Machine-learning estimates, not calculations

At the ML-predicted r2SCAN+rVV10 level, trigonal Ho2O2Se(0001) with an orthorhombic GeSe(100) overlayer shows an interface separation energy of 0.44 J m⁻².
At the ML-predicted r2SCAN+rVV10 level, Ti(0001) on HfO2(101) (tetragonal zirconia structure) (remark: this method failed a lab check: a work of adhesion's change between two substrates) shows a work of interfacial separation per unit area of 2.73 J m⁻².
According to ML-predicted r2SCAN+rVV10, monoclinic CuAl(10-1) with a NaCl-type ErAs(100) overlayer has an interface separation energy of 1.7 J m⁻².
According to ML-predicted r2SCAN+rVV10, Fm-3m Co2MnGe(100) on Pnma Ir3Si4(100) has an interface separation energy of 4.45 J m⁻².
At the ML-predicted r2SCAN+rVV10 level, rhombohedral NaHF2(01-12) with a cubic Mg2Sn(110) overlayer shows an interface separation energy of 0.7 J m⁻².
According to ML-predicted r2SCAN+rVV10, Pnma NiSi(111) on I4/m Hf5Te4(110) has an interface separation energy of 2.01 J m⁻².
According to ML-predicted r2SCAN+rVV10, orthorhombic Pb2OClF(010) with a cubic SrTiO3(110) overlayer has an interface separation energy of 0.67 J m⁻².
According to ML-predicted r2SCAN+rVV10, Sr(001) on MoSi2(101) (molybdenum disilicide type) (remark: this method has passed no lab check, and failed one on pairs that react) has a work of interfacial separation per unit area of 2.05 J m⁻².
At the ML-predicted r2SCAN+rVV10 level, hexagonal TaS2(0001) with a cubic NiAl(110) overlayer shows an interface separation energy of 1.37 J m⁻².
According to ML-predicted r2SCAN+rVV10, hcp Lu(10-11) with a cubic VN(100) overlayer has an interface separation energy of 2.84 J m⁻².
According to ML-predicted r2SCAN+rVV10, tetragonal Pd4Se(001) with a cubic SrTl(110) overlayer has an interface separation energy of 2.72 J m⁻².
According to ML-predicted r2SCAN+rVV10, orthorhombic CaCl2(010) with a TiO2(101) [I4_1/amd] overlayer has an interface separation energy of 0.4 J m⁻².